Zn2CoWO6 (#14) by ML-r2SCAN+U -> estimated direct band gap 2.56 eV
a-Ga–Se (44 at.% Ga and 56 at.% Se) by ML-r2SCAN+rVV10 (remark: a learned potential made the glass) -> average number of nearest neighbors per atom 3.4
IrCuZn6 (#123) by ML-r²SCAN -> min. plasma freq. 6.00 eV
Ca2Y3Mg6SiIr4Pt2 (#38) by ML-r²SCAN -> resistivity–mean free path product along the best axis 17.6 ×10⁻¹⁶ Ω m²
monoclinic indium niobate (010) on a tetragonal Cs2HgO2(101) substrate by ML-r2SCAN+rVV10 with HSE06 band edges -> conduction band offset E_c(InNbO4) − E_c(Cs2HgO2) 0.02 eV
Ba(NF6)F (#2) by ML-r2SCAN + SOC -> coefficient α of the SOC-induced valence-band spin splitting 0.0000 eV Å
Ba3Bi2Te2S4 (#166) by ML-r2SCAN+rVV10 -> Pugh's ratio B/G 1.69
C17H16Cl2N2 (#2) by ML-HSE06 -> estimated direct band gap 3.79 eV
chromium(110) coating on K-terminated potassium magnesium fluoride (001) by ML-r2SCAN+rVV10 (remark: this method failed a lab check) -> work of adhesion W_ad (at most 2γ_metal) 0.357 J/m2
Fe2ZnY (#225), temp. 300 K by ML-r²SCAN -> lattice component of thermal diffusivity 1.79 mm²/s
Mn3Ni2 (#123) by ML-r²SCAN -> Pugh's ratio B/G 1.72
ordered ScIn0.5Ga0.5 (#225) by ML-r²SCAN -> imaginary part of the dielectric constant at a wavelength of 633 nm 23.0
Y4COS2 (#10) by ML-r²SCAN -> ω_p,max 4.41 eV
BeGeSb2 (#122), temp. 300 K by ML-r²SCAN -> lattice thermal conductivity 38 W/(m K)
La2ZrGa2GeO10 (#62) by ML-r²SCAN -> elastic constant C13 107 GPa
Ca3Ni2Pd7F34 (#7) by ML-r2SCAN+U shifted to the HSE06 gap -> optical constant n at 589 nm 2.02
K3Bi2Cl9 (#164) by ML-r2SCAN+rVV10 shifted to the HSE06 gap -> index of refraction at 589 nm for light polarized perpendicular to the c-axis 1.95
HfNb3Zn2 (#123) by ML-r²SCAN -> interband ε_2 at 0.5 eV 75
ScZn2Al (#40) by ML-r²SCAN -> mass per unit volume 5.08 g/cc
Ca3CrFeNi6As8 (#31) by ML-r²SCAN -> θ_D 349 K
Ge5Mo4Fe (#123) by ML-r²SCAN -> absolute value of the spin polarization at E_F 0.2 %
Ti4Rh5Pt4 (#87) by ML-r²SCAN -> worst-axis ρ_0λ 21.2 ×10⁻¹⁶ Ω m²
Ba6ZrMn2Pd9 (#123) by ML-r²SCAN -> density of states at the Fermi level 0.371 per eV per atom
Ag2HgSiTe2S2 (#5), As dopant on a Te site, growth conditions most conducive to defect formation by ML-r2SCAN+rVV10 with HSE06 band edges (remark: further charges may be stable) -> formation energy at the VBM for charge state -1 1.24 eV